Machine-learning estimates for real and hypothetical materials:

Compound, Space group, Case, Functional, Remark, Result
a-Si0.75N0.08H0.17 (2.235 g/cc), -, -, ML-r2SCAN+rVV10, a learned potential made the glass, formation energy 0.09 eV/atom
Au2SnP2, Cmcm, "neutral Au vacancy, Au-rich", ML-r2SCAN, -, defect formation energy 0.79 eV